Compound; Symmetry; Case; Method; Remark; Result
Pt3Ga on ZnO(000-1); -; -; ML-r2SCAN with HSE06 band edges; this method failed a lab check; electron barrier 0.17 eV
Al12Fe5Cu5; P3m1; -; ML-r2SCAN, quasi-harmonic to first order; -; mean linear thermal expansion at 300 K by r2SCAN 12.6 10⁻⁶/K
orthorhombic Sn₂Nb₃B₄; Immm, #71; (114) slab; ML-DFT (r2SCAN); -; work function 4.33 eV
a-B₃₁.₈Na₈.₆Si₂.₆O₅₇.₁; -; -; ML-r2SCAN+rVV10; a learned potential made the glass; Young's modulus 37.5 GPa
In2P2S7O; P1; (1-14) surface, from the bulk band edges; ML-hybrid DFT (HSE06); -; ionization energy 7.15 eV
NaSbO3/Sr0.5Pb0.5SnO3 on K0.5Na0.5NbO3(001); -; -; an ML model of a dielectric-dependent hybrid with spin–orbit coupling; this method failed a lab check; electron barrier from the first layer into the second 1.63 eV
PdCaCu2Sb2; P-3m1; -; ML-hybrid DFT (HSE06); -; estimated band gap 0.00 eV
rhombohedral MgSiP₂O₈; R32, #155; T/K = 300; ML-DFT (r2SCAN); -; isotopically pure lattice thermal conductivity 6.0 W/(m K)
KNaCoBr4; P21/m; (001) surface, from the bulk band edges; ML-r2SCAN+U+rVV10; -; ionization energy 6.28 eV
InAlAs₂(001) contacted by MoN; -; -; ML-DFT (r2SCAN); -; interface energy -2.62 J/m²
Ba3SrW4O12; P21; -; ML-DFT (r2SCAN); without LO-TO splitting; highest zone-center phonon 789 cm⁻¹
La2CoScO6; R-3; at 300 K; ML-r2SCAN+U; -; isotopically pure lattice thermal conductivity 3.21 W/(m K)